We used a machine-learned model to estimate what the named method would give for every value below; these are not calculations or measurements. Some random noise has been added.

The predicted defect-pair binding energy for a single In atom replacing Si and an extra Ta atom between lattice sites in adjacent positions in the SiGe, ordered as zinc blende (the real alloy is random) lattice (remark: all defects neutral), using estimated HSE06, is 1.45 eV.
Q: What is the estimated HSE06 overall binding energy for a single Ga2Be2V defect in Ge (remark: all defects neutral)? A: about 2.6 eV.
We report the estimated HSE06 pair binding energy for a complex of Sc on the Ge sublattice and Co at an interstitial site at nearest-neighbour separation in SiGe, ordered as zinc blende (the real alloy is random) (remark: all defects neutral) as 1.9 eV.
In this work, the cluster binding energy (isolated neutral vacancy and dopants minus the neutral cluster) for the BiMg2V cluster in Si at the estimated HSE06 level is about 5.7 eV.
Evaluating the attachment energy (one extra neutral interstitial joining a neutral cluster, positive if bound) for an extra vanadium atom between lattice sites trapped by a complex of one vacancy and four Zn on adjoining lattice sites in silicon with estimated HSE06 gives 2.38 eV.
Density functional theory with estimated HSE06 puts the defect-pair binding energy (all species neutral, positive for attraction) for a complex of a single Y atom replacing Si and Nb at an interstitial site at nearest-neighbour separation in Si at about 2.50 eV.
The estimated HSE06 result for the neutral binding energy (referenced to the two isolated neutral defects, positive if pairing is favoured) of substitutional Ta on the Si site with one Mg atom in place of a host Ge atom as its nearest neighbour in SiGe (F-43m) is 2.5 eV.
Our estimated HSE06 estimate of the interstitial detachment energy (cost of moving the added interstitial far from the cluster, all species neutral) for a vacant site bordered by three Zn in substitutional positions in germanium with a single Fe interstitial attached is 1.7 eV.
Within the estimated HSE06 approximation, the binding energy (neutral pair relative to its separate neutral parts, positive if bound) for the 1NN complex of vanadium on the Si sublattice with Nb at an interstitial site in Si (Fd-3m) takes the value 2.1 eV.
What does estimated HSE06 give for the binding energy (cost of moving the two defects far apart, all species neutral) of interstitial Ru next to a substitutional Mo atom in germanium? about 2.1 eV.
The estimated HSE06 prediction for the total complex binding energy (summed formation energies of the neutral constituents minus that of the neutral cluster) of the P2In2V complex in Si (Fd-3m) is about 6.2 eV.
The value we adopt for the estimated HSE06 binding energy (energy released when two neutral defects form a neutral pair) of the first-neighbour pair formed by H at a site normally held by Ge and Sr substituting for Ge in SiGe, ordered as zinc blende (the real alloy is random) is about 2.3 eV.
Entry for the first-neighbour pair formed by the Re-on-Ge substitution and Re substituting for Ge in germanium: estimated HSE06 binding energy (energy released when two neutral defects form a neutral pair) = 2.2 eV.
The value we adopt for the estimated HSE06 pair binding energy of the P_Ge substitutional defect immediately neighbouring the Ca_Ge substitutional defect in SiGe (remark: all defects neutral) is 1.3 eV.
If estimated HSE06 is used for the 1NN complex of Mo occupying one Ge site with an interstitial Cu atom in germanium, the resulting neutral-pair binding energy (positive when the pair is more stable than its separate neutral parts) is 1.7 eV.
For SiGe, ordered as zinc blende (the real alloy is random) containing the Ba-on-Ge substitution and Li occupying one Ge site as nearest neighbours, the neutral-state binding energy expected from estimated HSE06 is 1.5 eV.
Q: What is the estimated HSE06 total cluster binding energy for a complex of one vacancy and one Zn and two Sn on adjoining lattice sites in Si (remark: all defects neutral)? A: 3.9 eV.
The pair binding energy (neutral charge states, negative if unbound) obtained with estimated HSE06 for a single P atom replacing Ge next to Ni on the Ge sublattice in SiGe, ordered as zinc blende (the real alloy is random) is 1.25 eV.
